Estimates, from a fitted model

# ML-estimated fundamental band gap [electron volts]; ML-estimated highest phonon frequency [cm^-1]; ML-estimated Debye temperature [K]; ML-estimated volume per atom V₀ [Å³]
Sn0.9Ir0.1O2 (P42/mnm) is 3.19 801 530 11.74
Ba₃V₂(SO₄)₄ is 2.58 1205 330 14.21
La₃Mg₀.₉₇Zn₀.₀₃GaSe₇ is 2.26 297 230 25.9
Ca3P3N7 is 4.46 1206 650 12.08
MnIn₂SrS₅ is 1.77 358 250 22.5
GdH₂BrO₅ is 4.95 2004 300 12.21
Na₆SnCNCl₃ is 2.51 1065 260 21.6
KGdO3 is 3.74 725 320 16.05
Na₂In₁₁.₈₅Al₀.₁₅Se₁₉ is 1.79 285 180 28.0
BiS₀.₉₈O₀.₀₂Br is 1.91 321 150 26.5
Cs₂ZrI₂Cl₄ is 3.06 305 130 35.7
Na₃Al₆ClO₁₀ is 6.13 894 540 13.99
Er₀.₃Tm₀.₇AgTe₂ is 1.16 166 180 28.7
ScTlTe₀.₆S₁.₄ is 1.12 323 220 25.1
Hg2IP3 (C2/c) is 1.57 409 180 24.5
Hg₇.₅As₄Br₀.₁₅Cl₅.₈₅ is 1.82 286 140 25.8
Cd₄FeAgSe₆ is 1.26 227 180 26.3
Rb₄Na₂SrSc₂I₁₄ is 2.88 209 120 42.2
CsLiI₃ is 3.35 222 100 41.5
Be₄Ga₄SnO₁₂ is 4.90 948 620 9.67
Al₁.₃₈Cu₀.₆₂Se₂.₇ is 1.91 375 250 23.0
Co₂Te₃Se₈ is 0.88 272 190 24.2
P₄HN₇ is 4.98 2070 670 10.74
GeMgS₃ is 2.96 433 330 20.7